Estimated by a model fitted to DFT

m-zirconium oxide, complex of substitutional Lu on the Zr site and substitutional N on the O site (Lu(Zr)–N(O))
functional: ML-predicted HSE
remark: shallow levels aren't counted
(+4/+3) transition level above the valence band: 1.02 eV

zincblende Si0.5Ge0.5, complex of substitutional As on the Si site and Cu in an interstitial position (As(Si)–Cu(i)), ordered alloy
functional: ML-predicted HSE
E_bind (energy cost of separating the pair) for (As(Si)–Cu(i))⁺² from As(Si)⁺¹ + Cu(i)⁺¹: -0.27 eV

wurtzite GaN in P63mc, Fe on Ga's site next to P on Ga's site
functional: ML-HSE
remark: shallow levels aren't counted
(+2/+1) double donor level above the valence band: 1.64 eV

zinc-blende GaP in F-43m, Al on Ga's site next to C on P's site
functional: ML-predicted HSE
E_bind (energy cost of separating the pair) for neutral pair from neutral constituents: 0.05 eV

β-trisilicon tetranitride, complex of substitutional I on the N site and substitutional Zn on the Si site (I(N)–Zn(Si))
functional: estimated HSE
E_bind (energy cost of separating the pair) for (I(N)–Zn(Si))⁰ from I(N)⁺² + Zn(Si)⁻²: 3.22 eV

indium gallium zinc oxide (InGaZnO4) in P2/m, complex of substitutional La on the Zn site and a missing Ga atom (La(Zn)–v(Ga)), ordered alloy
functional: ML-predicted HSE
E_bind (energy cost of separating the pair) for EF at midgap: 1.1 eV

4H-carborundum in P6_3mc, complex of substitutional Te on the C site and F in an interstitial position (Te(C)–F(i))
functional: ML-predicted HSE
remark: shallow levels aren't counted
(+1/-1) transition level above the valence band: 2.8 eV

diamond-cubic elemental silicon in Fd-3m, Sc–vacancy pair moving on the Si sublattice, -2 charge state
functional: ML-estimated r²SCAN
migration barrier: 2.1 eV

bixbyite indium sesquioxide in Ia-3, complex of substitutional P on the In site and a missing In atom (P(In)–v(In))
functional: ML-estimated HSE
E_bind (energy cost of separating the pair) for (P(In)–v(In))⁺¹ from P(In)⁺² + v(In)⁻¹: 1.93 eV

zincblende aluminium arsenide in F-43m, complex of substitutional Nb on the Al site and H in an interstitial position (Nb(Al)–H(i))
functional: ML-HSE
remark: shallow levels aren't counted
(0/-1) acceptor level above the valence band: 1.62 eV

α-germanium, complex of a P substitutional and C in an interstitial position (P(Ge)–C(i))
functional: estimated HSE
E_bind (energy cost of separating the pair) for (P(Ge)–C(i))⁻¹ from P(Ge)⁺¹ + C(i)⁻¹ + e⁻: 1 eV

hafnon (hafnium orthosilicate), complex of substitutional Be on the Hf site and substitutional Mg on the Si site (Be(Hf)–Mg(Si))
functional: surrogate HSE
E_bind (energy cost of separating the pair) for neutral pair from neutral constituents: 2.13 eV